Estimated by a model fitted to DFT

According to ML-r2SCAN+rVV10, a CsCl-type TmTl (110)/orthorhombic Ca2Si (011) junction (remark: this method failed a lab check: work of separation) has an ideal work of separation of 1.38 J/m2.